# Values estimated by a neural network

ML-r²SCAN with hybrid band edges run on 4H-SiC covered by a-Y0.9Eu0.1O1.5 (remark: a learned potential made the glass; this method failed a lab check) finished: electron injection barrier = -0.05 eV
ML-r²SCAN run on CuPd5Zn3 (space group P-31m) finished: predicted band gap = 0.00 eV